Values estimated by a neural network for real and hypothetical materials:

Q: What does ML-r2SCAN give for Hf4C2O (space group C2/m)?
A: The color coordinate L* is 71.7.

Q: What does ML-r2SCAN give for Au2SrBa4 (space group Ima2)?
A: The color coordinate L* is 81.5.

Task: estimate the ML-r2SCAN result for YPt2Al5 (space group Immm).
Answer: color coordinate L* 80.4

Task: estimate the ML-r2SCAN+rVV10 result for Si2SnTeSe3S2 (space group P-3m1).
Answer: color coordinate L* 58.6

Q: What does ML-r2SCAN give for LiAuAs (space group P-1)?
A: The color coordinate L* is 68.3.

Task: estimate the ML-r2SCAN result for Cs2Na2SiB3Pd8 (space group P-6).
Answer: color coordinate L* 73.1

Q: What does ML-r2SCAN give for Ag3NiAu10 (space group Pmmm)?
A: The color coordinate L* is 85.3.

Q: What does ML-r2SCAN give for Ca2InZnN (space group P4/mmm)?
A: The color coordinate L* is 73.1.

Task: estimate the ML-r2SCAN result for Ni2Ba2Ge2P (space group C2/m).
Answer: color coordinate L* 71.3

Q: What does ML-r2SCAN give for WPt3MoNi4 (space group R-3m)?
A: The color coordinate L* is 84.3.

Task: estimate the ML-r2SCAN result for In10Sc10La3Sr2 (space group P-3m1).
Answer: color coordinate L* 77.7

Q: What does ML-r2SCAN give for Pd2ZnSb (space group Pmmm)?
A: The color coordinate L* is 81.8.

Q: What does ML-r2SCAN give for Al8YTi3 (space group R3m)?
A: The color coordinate L* is 81.1.

Task: estimate the ML-r2SCAN result for Pt3Co16ZnHf4 (space group Cmmm).
Answer: color coordinate L* 80.4

Q: What does ML-r2SCAN give for Hf4Ni2Al5 (space group P2/m)?
A: The color coordinate L* is 78.3.

Q: What does ML-r2SCAN give for Cu2Pd8Se (space group Immm)?
A: The color coordinate L* is 81.8.

Task: estimate the ML-r2SCAN result for Re5Sc6 (space group Ibam).
Answer: color coordinate L* 77.9

Q: What does ML-r2SCAN give for InRuLa2 (space group P2/m)?
A: The color coordinate L* is 78.8.

Q: What does ML-r2SCAN give for Pd6Si2In (space group C2/m)?
A: The color coordinate L* is 78.2.

Q: What does ML-r2SCAN give for Zn2Mg9Y3 (space group Immm)?
A: The color coordinate L* is 81.9.

Task: estimate the ML-r2SCAN result for ZrIrNa (space group F-43m).
Answer: color coordinate L* 72.8

Q: What does ML-r2SCAN give for Nb3CaTe6 (space group P63/mcm)?
A: The color coordinate L* is 68.5.

Q: What does ML-r2SCAN give for In2Ga5Sr2 (space group P4/mmm)?
A: The color coordinate L* is 86.7.

Task: estimate the ML-r2SCAN result for Cd3In6P3Au (space group P-1).
Answer: color coordinate L* 80.6

Task: estimate the ML-r2SCAN result for Sn4CuZr2 (space group Amm2).
Answer: color coordinate L* 78.6

Q: What does ML-r2SCAN give for La4Mg3Al4Ga19Fe4 (space group P4/nbm)?
A: The color coordinate L* is 82.3.

Task: estimate the ML-r2SCAN result for NiRhMg6 (space group P4/mmm).
Answer: color coordinate L* 82.3

Q: What does ML-r2SCAN give for Zr2Ta3C3N (space group P3m1)?
A: The color coordinate L* is 76.0.

Q: What does ML-r2SCAN give for Al2Sc (space group P6/mmm)?
A: The color coordinate L* is 77.7.

Q: What does ML-r2SCAN give for Y2Ag8Ir3Rh7W2 (space group I-4m2)?
A: The color coordinate L* is 81.9.

Task: estimate the ML-r2SCAN result for AlPdRuMn (space group F-43m).
Answer: color coordinate L* 76.8

Task: estimate the ML-r2SCAN result for AuCu6Pd (space group P4/mmm).
Answer: color coordinate L* 84.3